Estimated by a model fitted to DFT

compound  functional  remark  result
Li2S (110) (Fm-3m) on top of BaSrTi2O6 (100) (I4mm) [perovskite (110)]  estimated r2SCAN+rVV10  -  work of separation per unit area 0.9 J/m2
I4/mcm Ni2B(211) on I-42d AgGaSe2(101)  estimated r2SCAN+rVV10  this method failed a lab check: work of separation  work of separation per unit area 1.6 J/m2
Li (110) in contact with LaGaO3 (120) (orthorhombic perovskite structure)  estimated r2SCAN+rVV10  this method failed a lab check: a work of adhesion's change between two substrates  interface separation energy 1.7 J/m2
Mo (100) (Im-3m) on top of Cr3C2 (001) (Pnma)  estimated r2SCAN+rVV10  -  work of separation per unit area 5 J/m2
TaSb2 (001) (C2/m) on top of Er (0001) (P63/mmc)  estimated r2SCAN+rVV10  -  work of separation per unit area 3.3 J/m2
Ru4Si3 (001) (Pnma) on top of MgTi2O5 (110) (Cmcm)  estimated r2SCAN+rVV10  this method failed a lab check: work of separation  work of separation per unit area 1.3 J/m2
K3Sb (10-10) (P63/mmc) on top of LiAlGe (110) (F-43m)  estimated r2SCAN+rVV10  -  work of separation per unit area 0.4 J/m2
P-421m BaS3(101) on R-3m MgAl2Se4(0001)  estimated r2SCAN+rVV10  -  work of separation per unit area 0.3 J/m2
Ru5Si3 (010) (Pbam) on top of NaN3 (11-20) (R-3m)  estimated r2SCAN+rVV10  this method failed a lab check: work of separation  work of separation per unit area 0.8 J/m2
WB2 (0001) (P63/mmc) on top of Te2O5 (100) (P21)  estimated r2SCAN+rVV10  this method failed a lab check: work of separation  work of separation per unit area 4 J/m2
R3m BaTiO3(11-20) on F-43m GaN(110)  estimated r2SCAN+rVV10  -  work of separation per unit area 1.3 J/m2
WP2 (021) (Cmc21) on top of Al (100) (Fm-3m)  estimated r2SCAN+rVV10  -  work of separation per unit area 1.8 J/m2
V2C (010) (Pbcn) on top of YB2 (11-20) (P6/mmm)  estimated r2SCAN+rVV10  -  work of separation per unit area 4 J/m2
WC (10-10) (P-6m2) on top of GaAs (110) (F-43m)  estimated r2SCAN+rVV10  this method failed a lab check: work of separation  work of separation per unit area 1.7 J/m2
Cmc21 Mg2PN3(100) on I41/a BaMoO4(101)  estimated r2SCAN+rVV10  -  work of separation per unit area 1.1 J/m2
C2/c Ta2O5(100) on Pnma GdGaO3(110)  estimated r2SCAN+rVV10  -  work of separation per unit area 2.1 J/m2
HoTe (100) (Fm-3m) on top of Mg (10-10) (P63/mmc)  estimated r2SCAN+rVV10  -  work of separation per unit area 1 J/m2
Mo5Si3 (110) (I4/mcm) on top of RbErO2 (10-14) (R-3m)  estimated r2SCAN+rVV10  this method failed a lab check: work of separation  work of separation per unit area 1.3 J/m2
Zr (0001) (P63/mmc) on top of BaZnF4 (010) (Cmc21)  estimated r2SCAN+rVV10  this method failed a lab check: work of separation  work of separation per unit area 1 J/m2
Ba3GeO (010) (Pnma) on top of Cs2ZrCl6 (100) (Fm-3m)  estimated r2SCAN+rVV10  -  work of separation per unit area 0.7 J/m2
Co2MnGa (100) (Fm-3m) on top of NbP (001) (I41md)  estimated r2SCAN+rVV10  -  work of separation per unit area 4.8 J/m2
V3Sn (100) (Pm-3n) on top of RuSi (100) (P213)  estimated r2SCAN+rVV10  this method failed a lab check: work of separation  work of separation per unit area 4.5 J/m2
V (100) (Im-3m) on top of Ir (110) (Fm-3m)  estimated r2SCAN+rVV10  -  work of separation per unit area 6.1 J/m2
PdSb2 (110) (Pa-3) on top of CuAlS2 (110) (I-42d)  estimated r2SCAN+rVV10  this method failed a lab check: work of separation  work of separation per unit area 1 J/m2
NbAu2 (10-10) (P6/mmm) on top of AlInAs2 (100) (P-4m2) [zincblende (110)]  estimated r2SCAN+rVV10  this method failed a lab check: work of separation  work of separation per unit area 2.3 J/m2
Pb (100) (Fm-3m) on top of YSb (100) (Fm-3m)  estimated r2SCAN+rVV10  -  work of separation per unit area 0.7 J/m2
TiW (110) (Fd-3m) [bcc (110)] on top of Cu (100) (Fm-3m)  estimated r2SCAN+rVV10  -  work of separation per unit area 4.2 J/m2
HfIr3 (111) (Pm-3m) on top of CoSi2 (111) (Fm-3m)  estimated r2SCAN+rVV10  -  work of separation per unit area 4.4 J/m2
Pm-3m SrTl(110) on R-3m NaHoS2(0001)  estimated r2SCAN+rVV10  this method failed a lab check: work of separation  work of separation per unit area 0.9 J/m2
P63/mmc Ti2GaC(0001) on Fm-3m GdSb(100)  estimated r2SCAN+rVV10  -  work of separation per unit area 3 J/m2
GeSb2Te4 (0001) (R-3m) on top of Sc2S3 (001) (Fddd)  estimated r2SCAN+rVV10  -  work of separation per unit area 0.4 J/m2
Rh (100) (Fm-3m) on top of Ni3Se2 (10-11) (R32)  estimated r2SCAN+rVV10  -  work of separation per unit area 2.8 J/m2